Estimates, from a fitted model

Columns: ML-estimated longitudinal velocity [km/s]; ML-estimated melting temperature [K]; ML-estimated bulk modulus [GPa]
LuNi0.9Co0.1Sb is 4.46 1704 106
Ti3YCN (P63/mmc) is 7.8 2299 165
CaPd2F10 is 3.48 698 24.0
Ca3V2Te2W3O21 is 4.38 1249 64
Zr1.064Sb0.9Ir0.98Ti0.056 is 4.74 2092 159
Ca2Ho4HfCo2Si6 is 5.3 1816 93
Ba2HfO4 is 5.2 2419 123
ZrPt2 is 4.38 2203 199
Li2MgGe3S8 is 4.60 972 37.2
Mn15Sb26 is 3.64 992 43.8